Surrogate-model predictions

estimated r²SCAN+rVV10 run on Li(100) [Im-3m]/Ca2GeO4(100) [Pnma] interface (remark: this method failed a lab check: work of separation) finished: work per unit area to separate the interface into two free surfaces = 1.1 J/m2
estimated r²SCAN+rVV10 run on Pnma LaRhO3(100) on Fm-3m LiBr(110) finished: work per unit area to separate the interface into two free surfaces = 1.4 J/m2
estimated r²SCAN+rVV10 run on CuAl(10-1) [C2/m]/CoAl(110) [Pm-3m] interface finished: work per unit area to separate the interface into two free surfaces = 3.4 J/m2
estimated r²SCAN+rVV10 run on Ta2C(0001) [P-3m1]/SrTl(110) [Pm-3m] interface finished: work per unit area to separate the interface into two free surfaces = 2.4 J/m2
estimated r²SCAN+rVV10 run on AlPO4(0001) [P3_121]/GaS(0001) [P6_3/mmc] interface finished: work per unit area to separate the interface into two free surfaces = 0.3 J/m2
estimated r²SCAN+rVV10 run on W(100) [Pm-3n]/HgIn(10-14) [R-3m] interface finished: work per unit area to separate the interface into two free surfaces = 3 J/m2
estimated r²SCAN+rVV10 run on Pd(111) on top of NiSi2(110) (remark: this method has passed no lab check, and failed one on pairs that react) finished: reversible work per unit area to separate the interface into two free surfaces = 4.1 J/m2
estimated r²SCAN+rVV10 run on I41/amd WB(112) on Pm-3n Cr3Si(100) finished: work per unit area to separate the interface into two free surfaces = 5.2 J/m2
estimated r²SCAN+rVV10 run on PdCoO2(0001) [R-3m]/CaZn2P2(10-11) [P-3m1] interface (remark: this method failed a lab check: work of separation) finished: work per unit area to separate the interface into two free surfaces = 2.8 J/m2
estimated r²SCAN+rVV10 run on Pm-3m FeCo(110) on F-43m AlSb(100) (remark: this method failed a lab check: work of separation) finished: work per unit area to separate the interface into two free surfaces = 2.1 J/m2
estimated r²SCAN+rVV10 run on Fm-3m VH2(111) on P21/c Ba2TiO4(001) (remark: this method failed a lab check: work of separation) finished: work per unit area to separate the interface into two free surfaces = 0.4 J/m2
estimated r²SCAN+rVV10 run on NdCd(111) [Pm-3m]/Tm(0001) [P6_3/mmc] interface finished: work per unit area to separate the interface into two free surfaces = 2.2 J/m2